Surrogate-model predictions

| compound | space group | system | method | remark | result |
|---|---|---|---|---|---|
| HfZrO4 | Pc | Mn on the Zr sublattice directly beside Zn at a site normally held by Zr, an ordered alloy | ML-predicted HSE06 | - | fixed-charge binding energy (q = -3) -0.04 eV |
| diamond | - | nearest-neighbor pair of a N_i interstitial and nitrogen at a carbon site | ML-HSE06 | - | binding energy of the pair in charge state 0 4.12 eV |
| alpha-quartz SiO2 | P3221 | substitutional Y on the Si site and P occupying one Si site side by side | ML-HSE06 | shallow levels aren't counted | E(+2/+1) − E_VBM 0.13 eV |
| monoclinic ZrO2 | - | In on the Zr site next to a Cl interstitial | estimated HSE06 | shallow levels aren't counted | ε(-1/-2) − E_V 3.82 eV |
| monoclinic HfO2 | - | single Se atom replacing O directly beside the Li_i defect | estimated HSE06 | - | stabilization energy of the pair in Se_O(+6) + Li_i(+1) → Se_O–Li_i(+7) -1.02 eV |
| zinc-blende CdTe | - | Mg on Cd's site next to W on Cd's site | ML-predicted HSE06 | - | charge-conserving binding energy for Mg_Cd(0) + W_Cd(+1) → Mg_Cd–W_Cd(+1) 0.08 eV |
| germanium | - | Na_Ge substitution next to a C interstitial | ML-estimated HSE06 | - | neutral binding energy 1.95 eV |
| alpha-Al2O3 | - | N on the O sublattice and one Lu atom in place of a host Al atom side by side | ML-HSE06 | - | complex binding energy for total charge 0 0.09 eV |
| 4H-SiC | - | nearest-neighbour pair of the B-on-Si substitution and one Co atom in place of a host Si atom | surrogate HSE06 | - | binding energy (attraction positive) for B_Si(-1) + Co_Si(+1) → B_Si–Co_Si(0) 0.65 eV |
| anatase (TiO2) | - | Si_Ti-Mn_i complex | estimated HSE06 | - | binding energy (positive if they attract) (Si_Ti(0) + Mn_i(0) → Si_Ti–Mn_i(0)) 0.36 eV |
| TiSi2 | - | Pd on the Si site paired with a Si vacancy, C54 | ML-estimated r2SCAN | - | kinetic barrier to long-range diffusion 1.2 eV |
| La2O3 | - | interstitial Br atoms in charge state +3, hexagonal | estimated r2SCAN | - | migration barrier 1.62 eV |